According to ML-r2SCAN meta-GGA, ScAl₂ in Immm has an elastic constant C13 of 42 GPa. At the ML-r2SCAN+U+rVV10 level, MnRhO₄ in P-42₁m shows an elastic constant C13 of 180 GPa. At the ML-r2SCAN meta-GGA level, MnLa₂MoS₆ in R3 shows an elastic constant C13 of 53 GPa. At the ML-r2SCAN meta-GGA level, Ag5NbS4F2 in Amm2 shows an elastic constant C13 of 49 GPa. According to ML-r2SCAN meta-GGA, Mg₄MnSe₅ in Cm has an elastic constant C13 of 38 GPa. At the ML-r2SCAN meta-GGA level, CaZrWO₆ in P-31c shows an elastic constant C13 of 59 GPa. At the ML-r2SCAN+rVV10 level, La₁₆AgPtAu₆ in Pm shows an elastic constant C13 of 34 GPa. At the ML-r2SCAN meta-GGA level, ZnAlS(BiS₃) in Pnma shows an elastic constant C13 of 28 GPa.